Calculated results with some random noise added

Formula	Case	Method	Remark	Ε(+1/0) − E_V [eV]
baddeleyite-type HfO2	single Si atom replacing Hf adjacent to Al at a site normally held by Hf	approximate HSE06	the host may rearrange around Al_Hf–Si_Hf(+1)	0.82